Predictions of a model fitted to DFT for possibly hypothetical materials (not calculations).

Ba$_{3}$Mg$_{2}$Al$_{4}$Si$_{4}$P$_{2}$ (space group P$\bar{3}$m1)
functional: ML-r2SCAN meta-GGA
shear modulus of elasticity: 40.4 GPa

Sc$_{4}$Pd$_{12}$Cu (space group Im$\bar{3}$m)
functional: ML-r2SCAN meta-GGA
shear modulus of elasticity: 52 GPa